tetragonal Pb2PaCs3Se2S4 in P-4, tetragonal by ML-r2SCAN+rVV10 => mh* 0.9 m_e
AuCu/In2AsP (001) metal-semiconductor junction by ML-r2SCAN => energy per unit interface area 0.6 J/m2
La2Hf2O7 in Fd-3m, Mg on La's site by ML-DD-RSH-CAM (remark: further charges may be stable) => trap level Et − Ev (+/0) 1.4 eV
Hf3PoO8 in P-43m by ML-r2SCAN => κL (avg., isotopically pure, 300 K, r2SCAN-BTE) 2.6 W/(m·K)